Predictions of a model fitted to DFT (not simulated directly)

When a (001)-oriented CsRb<sub>2</sub>Mn<sub>3</sub>Cl<sub>9</sub> surface in P2<sub>1</sub>/c (from the bulk band edges) is calculated with ML-r2SCAN+rVV10, the CBM depth below vacuum is 1.8 eV.

When In<sub>6</sub>Ga<sub>2</sub>CoPd<sub>12</sub>Ru<sub>3</sub> in Cmcm is calculated with ML-r²SCAN (remark: probably metallic, and in good metals electrons carry most of the heat), the minimum lattice thermal conductivity κ<sub>min</sub> is 0.82 W/mK.

When an Au<sub>2</sub>Bi contact on InGaAs<sub>2</sub>(001) is calculated with ML-r2SCAN with HSE06 band edges (remark: this method failed a lab check), the p-type Schottky barrier is 0.5 eV.

When Ru3Os in P63/mmc is calculated with ML-r²SCAN, the single-crystal elastic constant C12 is 198 GPa.

We ran ML-r²SCAN on Ca<sub>3</sub>Mg<sub>4</sub>Sn<sub>2</sub> in P-62m and found that its transverse sound velocity is 2.9 km s⁻¹.

We ran ML-r2SCAN + spin-orbit coupling on Li2In2Se3S in C2 and found that its coefficient α of the SOC-induced valence-band spin splitting is 0.121 eV Å.

When GaGeAsSe in P3m1 is calculated with ML-r2SCAN+rVV10 and r2SCAN, the max. longitudinal piezo voltage constant g is 27 mV m/N.

When CsBiO<sub>2</sub> in I4<sub>1</sub>/amd is calculated with ML-r2SCAN+U, the single-crystal elastic constant C44 is 10 GPa.

When La2YAg3Ge3 in I4mm is calculated with ML-r²SCAN, the single-crystal elastic constant C66 is 46 GPa.

We ran ML-r²SCAN on Sc15Ga9Ni10Au6 in Cm and found that its lowest unscreened intraband plasma energy over electric-field directions is 1.5 eV.

When CrZr<sub>6</sub>Br<sub>12</sub> in R-3 is calculated with ML-r2SCAN+rVV10, the minimum lattice thermal conductivity κ<sub>min</sub> is 0.40 W/mK.

We ran ML-r2SCAN+rVV10 on Ba<sub>4</sub>Sr<sub>2</sub>Lu<sub>3</sub>Ag<sub>3</sub>Te<sub>12</sub> in P-1 and found that its estimated SOC-corrected band gap is 1.1 eV.